formula; symmetry; functional; formation energy per atom [eV/atom]
Ag2MgCoF6; P21/c; ML-rev-vdW-DF2; -2.17
In3IrSn4; P4/mmm; ML-r²SCAN; 0.03
LuMgAlSe4; Imma; ML-r²SCAN+rVV10; -1.49
MoV2O3; P4/mmm; ML-r²SCAN; -1.96
MnZr8; I4/mmm; ML-r²SCAN; 0.05
MoPd9Sn2; P4/mmm; ML-r²SCAN; -0.30
Sc3Zn3Pt2Au8; R-3m; ML-r²SCAN; -0.57
Pu3Te2; C2/m; ML-r²SCAN+rVV10; -1.16
Co8Rh2Ni; R3m; ML-r²SCAN; 0.02
Ir3Al2B12; Cmmm; ML-r²SCAN; -0.11
V2Au3Ga8; P1; ML-r²SCAN; -0.16
Sc6RuBi2; P-62m; ML-GGA-PBEsol; -0.55
SrGa2Al2; P4/nmm; ML-r²SCAN; -0.41
Tl16In12Co3Ir9; P21/c; ML-r²SCAN; -0.03
potassium formate; Cmcm; ML-r²SCAN; -1.38
titanium diphosphide; Pnma; ML-r²SCAN; -0.87